Provenance: each value below was estimated by a machine-learned model emulating the named method, and none was calculated or measured. Some random noise has been added.

When the defect in diamond-cubic Ge made by adding the Mo_i defect to a single InV defect is treated with estimated hybrid DFT (HSE06), the attachment energy (one extra neutral interstitial joining a neutral cluster, positive if bound) is about 2.25 eV.
The binding energy for neutral pair from neutral constituents (positive means attraction) for the O_N-Scᵢ complex in wurtzite gallium mononitride (P6₃mc, #186), according to estimated hybrid DFT (HSE06), is 0.15 eV.
With exchange and correlation described by estimated hybrid DFT (HSE06), the complex binding energy (neutral defects, positive means attraction) for a gold–vacancy defect pair (Au$_{\mathrm{Zn}}$–Va$_{\mathrm{Zn}}$) in cubic zinc(II) sulfide is about 0.48 eV.
For the work of adhesion (energy per area to part the interface into relaxed surfaces, leaving the impurity where the energy is lower) for Sc2O3(110) (bixbyite structure) coated with NiAl(110), with fluorine at 2/3 monolayer coverage at the boundary (remark: this method failed a lab check: a work of adhesion's change between two substrates), the estimated r²SCAN+rVV10 value is 1.7 J/m^2.
The film-substrate work of separation (including relaxation, with the impurity remaining on the surface where it is more stable) that estimated r²SCAN+rVV10 assigns to an interface holding 2.3 fluorine atoms per square nanometre between W(110) and LaOBr(001) (matlockite structure) (remark: this method failed a lab check: a work of adhesion's change between two substrates) is 0.76 J/m^2.
For the work of adhesion (energy per area to part the interface into relaxed surfaces, leaving the impurity where the energy is lower) for Ti5Si3(10-10) (Mn5Si3 structure) covered first with an amount of hydrogen equivalent to 1/3 ML and then with V(110) (remark: not checked against measurements), the estimated DFT (r2SCAN) value is 4.2 J/m^2.
The estimated DFT (r2SCAN) energy of segregation (dopant at the optimal interface site minus dopant in the semiconductor) for a single tin atom replacing Ge at the interface of Ge(111) with an overlayer of CoSi2 (fluorite type) (remark: an idealized interface) is about -0.20 eV.
With exchange and correlation described by estimated DFT (r2SCAN), the best-site segregation energy for the Mo3Si (A15)/Si(110) heterointerface hosting substitutional phosphorus (remark: an idealized interface) is -0.5 eV.
For the Cr_i defect at the interface that Si(110) forms with TaB (remark: an idealized interface), the interface segregation energy (referenced to the dopant inside the semiconductor, negative if the best interface site attracts it) expected from estimated DFT (r2SCAN) is about -2.1 eV.
Estimated impurity-modified work of separation for In(101) deposited over 2.3e14 atoms/cm² of nitrogen on Si2N2O(010) (sinoite structure) (remark: not checked against measurements) (estimated DFT (r2SCAN)): about 1.75 J/m^2.
